Machine-learning estimates, not calculations

Formula  Method  Remark  Result
film of Ti2AlC (0001) on Hf5Ge3 (10-10)  ML-estimated r2SCAN+rVV10  -  work of separation (WoS) 4.17 J m⁻²
I-42d AgInSe2(101) on Pm-3m CsBr(110)  ML-estimated r2SCAN+rVV10  -  work of separation (WoS) 0.3 J m⁻²
Fm-3m TiC(100) on P42/mnm NiF2(110)  ML-estimated r2SCAN+rVV10  this method failed a lab check: work of separation  work of separation (WoS) 1.18 J m⁻²
P-6m2 WC(11-20) on P63/mcm Hf5Al3N(10-10)  ML-estimated r2SCAN+rVV10  -  work of separation (WoS) 3.9 J m⁻²
CuAu (101) bonded to Zr-terminated CaZrO3 (010)  ML-estimated r2SCAN+rVV10  this method failed a lab check: a work of adhesion's change between two substrates  interfacial cleavage energy 1.18 J m⁻²
Pm-3m RuAl(100) on I4/mmm K2MgH4(001)  ML-estimated r2SCAN+rVV10  this method failed a lab check: work of separation  work of separation (WoS) 1.34 J m⁻²
film of VNi3 (112) on Be (10-10)  ML-estimated r2SCAN+rVV10  -  work of separation (WoS) 4.89 J m⁻²
film of YTaO4 (001) on PtO2 (010)  ML-estimated r2SCAN+rVV10  -  work of separation (WoS) 2.31 J m⁻²
film of Mg (10-10) on PrMg (110)  ML-estimated r2SCAN+rVV10  -  work of separation (WoS) 1.52 J m⁻²
film of Pt3Ge (101) on ZrRh3 (110)  ML-estimated r2SCAN+rVV10  -  work of separation (WoS) 4.17 J m⁻²
P63/mmc Tm(0001) on P6/mmm ScB2(10-11)  ML-estimated r2SCAN+rVV10  -  work of separation (WoS) 3 J m⁻²
film of BeS (110) on cubic CdS (110)  ML-estimated r2SCAN+rVV10  -  work of separation (WoS) 0.33 J m⁻²
P6/mmm ThIr5(0001) on P63/mmc Ti2GaC(0001)  ML-estimated r2SCAN+rVV10  -  work of separation (WoS) 6.43 J m⁻²
film of TiB (001) on RbBr (100)  ML-estimated r2SCAN+rVV10  this method failed a lab check: work of separation  work of separation (WoS) 0.66 J m⁻²
film of AgScSe2 (10-10) on BaBr2 (101)  ML-estimated r2SCAN+rVV10  -  work of separation (WoS) 0.59 J m⁻²
Pm-3m TbZn(110) on P2/c InTaO4(010)  ML-estimated r2SCAN+rVV10  this method failed a lab check: work of separation  work of separation (WoS) 2.32 J m⁻²
film of PtS (101) on AlF3 (01-12)  ML-estimated r2SCAN+rVV10  -  work of separation (WoS) 0.39 J m⁻²
I4/mcm W2B(211) on P63/mmc Ti2AlN(0001)  ML-estimated r2SCAN+rVV10  -  work of separation (WoS) 5.43 J m⁻²
film of W5Si3 (110) on Rb2PtCl6 (110)  ML-estimated r2SCAN+rVV10  this method failed a lab check: work of separation  work of separation (WoS) 1.12 J m⁻²
film of Cr3C (001) on Cr2AlC (0001)  ML-estimated r2SCAN+rVV10  -  work of separation (WoS) 6.02 J m⁻²
film of Ca2PI (0001) on Ge2As2Te5 (0001)  ML-estimated r2SCAN+rVV10  -  work of separation (WoS) 0.17 J m⁻²
film of KSmS2 (10-14) on RbTbS2 (10-14)  ML-estimated r2SCAN+rVV10  -  work of separation (WoS) 0.96 J m⁻²
Fm-3m YH2(111) on Fm-3m Yb(111)  ML-estimated r2SCAN+rVV10  -  work of separation (WoS) 1.62 J m⁻²
film of Cd (0001) on NaYS2 (10-14)  ML-estimated r2SCAN+rVV10  this method failed a lab check: work of separation  work of separation (WoS) 0.51 J m⁻²